# Surrogate-model predictions for possibly hypothetical materials (not first-principles results)

[ML-r2SCAN+rVV10] glassy B–Y–Ca–O–N (22.7 at.% B, 17.5 at.% Y, 2.6 at.% Ca, 45.8 at.% O and 11.4 at.% N) (remark: a learned potential made the glass): E_form = -2.8 eV per atom
[ML-r2SCAN+rVV10] film of K(110) on LiTaO3(11−20) (remark: this method failed a lab check): separation work = 0.7 J m-2